Learned estimates of DFT results for known or invented materials.

LaHfSbO6 in R-3m, No. 166 by ML-r2SCAN + spin-orbit coupling → spin-splitting energy ΔE (VB) 0.00 meV
NaSi in P42/nmc, No. 137 by ML-r2SCAN → B 26 GPa